# Surrogate-model predictions for real and hypothetical materials (not simulated directly)

With ML-r2SCAN+rVV10 shifted to the HSE06 gap, we obtain for Si<sub>6</sub>HgGeS<sub>8</sub> [R3m] a n(E ⊥ c) at 589 nm of 2.96.

Calculations on AcLaRh2Se2O4 [R3] with ML-r2SCAN shifted to the HSE06 gap yield a n(E ⊥ c) at 589 nm of 3.61.